Values estimated by a neural network for real and hypothetical materials (not calculations).

Co2IrF6 (P42/mnm); ML-r²SCAN+U; elastic shear modulus 30.0 GPa